Estimated by a model fitted to DFT

## 4H-SiC, single Sc atom replacing Si directly beside the Ga_C substitutional defect
surrogate HSE06 results
Fermi-level-dependent binding energy at mid-gap: -0.12 eV